Machine-learning estimates, not calculations

Crystal & Method & Remark & Work of separation [J/m2] \\
\hline
B6O (01-12)/ZnGeN2 (010) junction & surrogate r2SCAN+rVV10 & - & 3.56 \\
LiTl (111)/ScAlN2 (010) [wurtzite (10-10)] junction & surrogate r2SCAN+rVV10 & this method failed a lab check: work of separation & 1.64 \\
Im-3m W(110) on P-3m1 Ti2O(10-10) & surrogate r2SCAN+rVV10 & - & 5.34 \\
I4/mcm TiSb2(101) on Cmm2 V2MoO8(010) & surrogate r2SCAN+rVV10 & this method failed a lab check: work of separation & 1.84 \\
Cu2ZnGeSe4 (101)/CuInSe2 (101) junction & surrogate r2SCAN+rVV10 & - & 1.38 \\
Y2BiO2 (103)/CaF2 (110) junction & surrogate r2SCAN+rVV10 & this method failed a lab check: work of separation & 0.87 \\
Cr (110) bonded to MoN (0001) & surrogate r2SCAN+rVV10 & this method has passed no lab check, and failed one on pairs that react & 4.58 \\
Cr (110) bonded to NiSi (111) & surrogate r2SCAN+rVV10 & this method has passed no lab check, and failed one on pairs that react & 4.18 \\
Zr5Te4 (110)/Ni2Ge (001) junction & surrogate r2SCAN+rVV10 & - & 2.18 \\
P6/mmm YCu5(10-10) on P63/mmc Hf2S(0001) & surrogate r2SCAN+rVV10 & - & 3.62 \\
NiAl (110) bonded to HfSiO4 (101) & surrogate r2SCAN+rVV10 & this method failed a lab check: a work of adhesion's change between two substrates & 1.19 \\
Ti6O (0001)/CoSi (100) junction & surrogate r2SCAN+rVV10 & - & 4.5 \\
Fm-3m YB12(100) on Pm-3m LaAlO3(100) & surrogate r2SCAN+rVV10 & this method failed a lab check: work of separation & 2.07 \\
I4/mcm Hf2Si(101) on Fm-3m YSe(100) & surrogate r2SCAN+rVV10 & - & 1.88 \\
CaTi2O4 (010)/CaCrO4 (110) junction & surrogate r2SCAN+rVV10 & this method failed a lab check: work of separation & 2.5 \\
Ta (110)/RbSmS2 (0001) junction & surrogate r2SCAN+rVV10 & this method failed a lab check: work of separation & 0.29 \\
NbPd3 (112)/YZn (110) junction & surrogate r2SCAN+rVV10 & - & 3.4 \\
TiH2 (101)/Zn2SnO4 (011) [spinel (111)] junction & surrogate r2SCAN+rVV10 & this method failed a lab check: work of separation & 2.55 \\
Cs (100)/BaZrN2 (001) junction & surrogate r2SCAN+rVV10 & this method failed a lab check: work of separation & 0.24 \\
ZrSi2 (010)/CuAl (001) junction & surrogate r2SCAN+rVV10 & - & 3.1 \\
Rh2P (111)/SrZnF4 (112) junction & surrogate r2SCAN+rVV10 & this method failed a lab check: work of separation & 0.73 \\
AlSb (110)/Cs2GeF6 (110) junction & surrogate r2SCAN+rVV10 & - & 0.46 \\
P63/mmc NiSb(10-11) on R-3m CuAlO2(01-12) & surrogate r2SCAN+rVV10 & this method failed a lab check: work of separation & 1.23 \\
R-3c AlF3(10-11) on Cmc21 Si2N2O(100) & surrogate r2SCAN+rVV10 & - & 2.55 \\
ScPt3 (100)/bcc W (100) junction & surrogate r2SCAN+rVV10 & - & 5.18 \\
CoPt (001)/NdRhO3 (100) junction & surrogate r2SCAN+rVV10 & this method failed a lab check: work of separation & 3.25 \\
Co2MnSn (100)/ZrCoBi (100) junction & surrogate r2SCAN+rVV10 & this method failed a lab check: work of separation & 3.5 \\
Gd2BiO2 (101)/Al (100) junction & surrogate r2SCAN+rVV10 & - & 1.07 \\
In (101)/Ti (0001) junction & surrogate r2SCAN+rVV10 & - & 2.73 \\
NbP (001)/CdAs2O6 (10-12) junction & surrogate r2SCAN+rVV10 & this method failed a lab check: work of separation & 2.98 \\
BaCu2Se2 (001)/Y6WO12 (10-11) junction & surrogate r2SCAN+rVV10 & - & 1.63 \\
P-3m1 SiTe2(10-10) on F-43m GaSb(110) & surrogate r2SCAN+rVV10 & this method failed a lab check: work of separation & 0.46 \\